Surrogate-model predictions

tetragonal Cr5B3(112)/hexagonal Sm(0001) interface; estimated r²SCAN+rVV10; work of separation 3.74 J/m^2
cubic LaSn3(110)/trigonal ZrSe2(0001) interface; estimated r²SCAN+rVV10 (remark: this method failed a lab check: work of separation); work of separation 0.9 J/m^2
cubic Co2MnSi(211)/hexagonal YCu5(10-10) interface; estimated r²SCAN+rVV10; work of separation 3.57 J/m^2
6H SiC(0001)A/tetragonal RbAlF4(100) interface; estimated r²SCAN+rVV10; work of separation 1.05 J/m^2
Pbcm CaNb2O4(100) on P4/nmm SnO(001); estimated r²SCAN+rVV10; work of separation 0.8 J/m^2
tetragonal BaNb7O9(001)/hexagonal WC(11-20) interface; estimated r²SCAN+rVV10; work of separation 1.79 J/m^2
Fd-3m TiW(100) [bcc (100)] on Pm-3n V3Sb(100); estimated r²SCAN+rVV10; work of separation 4.18 J/m^2
Hf-terminated SrHfO3(101)/Fe(110) interface; estimated r²SCAN+rVV10 (remark: this method failed a lab check: a work of adhesion's change between two substrates); work of separation 1.63 J/m^2
cubic YPd3(100)/rhombohedral NaErS2(0001) interface; estimated r²SCAN+rVV10 (remark: this method failed a lab check: work of separation); work of separation 1.01 J/m^2
hexagonal Ti(0001)/6H SiC(0001)A interface; estimated r²SCAN+rVV10 (remark: this method failed a lab check: work of separation); work of separation 5.39 J/m^2
orthorhombic LaRh(001)/cubic ZrOS(110) interface; estimated r²SCAN+rVV10 (remark: this method failed a lab check: work of separation); work of separation 2.21 J/m^2
TaN(10-10) [P-62m]/cubic LaMg3(110) interface; estimated r²SCAN+rVV10; work of separation 3.22 J/m^2
cubic PdCu3(111)/cubic HfB12(111) interface; estimated r²SCAN+rVV10; work of separation 4.18 J/m^2
trigonal Ta2N(0001)/cubic NbRh3(111) interface; estimated r²SCAN+rVV10; work of separation 5.74 J/m^2
hexagonal Pt2Ge(10-10)/trigonal BaMg2Sb2(0001) interface; estimated r²SCAN+rVV10 (remark: this method failed a lab check: work of separation); work of separation 1.95 J/m^2
tetragonal HfH2(101)/monoclinic HfSe3(10-1) interface; estimated r²SCAN+rVV10 (remark: this method failed a lab check: work of separation); work of separation 1.61 J/m^2
cubic TbAs(100)/cubic Pd(111) interface; estimated r²SCAN+rVV10; work of separation 2.77 J/m^2
RuSi(110)/K(110) interface; estimated r²SCAN+rVV10 (remark: this method has passed no lab check, and failed one on pairs that react); work of separation 1.14 J/m^2
hexagonal Tl(0001)/hexagonal Os(10-11) interface; estimated r²SCAN+rVV10; work of separation 2.56 J/m^2
hexagonal Ta2GaC(0001)/orthorhombic BiGaO3(010) interface; estimated r²SCAN+rVV10 (remark: this method failed a lab check: work of separation); work of separation 1.51 J/m^2
cubic Ti3AlC(100)/cubic Na(100) interface; estimated r²SCAN+rVV10; work of separation 0.95 J/m^2
Pm-3m ScRh3(111) on Pm-3m VIr3(111); estimated r²SCAN+rVV10; work of separation 5.56 J/m^2
monoclinic CuAl(001)/rhombohedral KBiS2(10-14) interface; estimated r²SCAN+rVV10 (remark: this method failed a lab check: work of separation); work of separation 1.15 J/m^2
trigonal Sb2Te(0001)/orthorhombic MgSiN2(010) interface; estimated r²SCAN+rVV10 (remark: this method failed a lab check: work of separation); work of separation 0.43 J/m^2